# ML estimates for materials that may not exist

When La2Zn6Ga3Ni (R3, rhombohedral) is calculated with ML-DFT (r2SCAN), the imaginary part of the relative permittivity at 633 nm is 27.
When Mn3Ga4Pt12 (Cmm2, orthorhombic) is calculated with ML-DFT (r2SCAN), the imaginary part of the relative permittivity at 633 nm is 26.
When InNbS2 (P63/mmc, hexagonal) is calculated with ML-DFT (r2SCAN), the imaginary part of the relative permittivity at 633 nm is 9.
When Pd9Ir2Sn (P4/mmm) is calculated with ML-DFT (r2SCAN), the imaginary part of the relative permittivity at 633 nm is 23.
We ran ML-DFT (r2SCAN) on Hf10Al4Sb14Pd51 (C2, monoclinic) and found that its imaginary part of the relative permittivity at 633 nm is 23.
We ran ML-DFT (r2SCAN) on CaPdWIr (R3m, rhombohedral) and found that its imaginary part of the relative permittivity at 633 nm is 19.
We ran ML-DFT (r2SCAN) on ScMnFeGe2 (I-4m2, tetragonal) and found that its imaginary part of the relative permittivity at 633 nm is 20.
When Ba3Ca3IrPd2Au (Fm-3m, cubic) is calculated with ML-DFT (r2SCAN), the imaginary part of the relative permittivity at 633 nm is 13.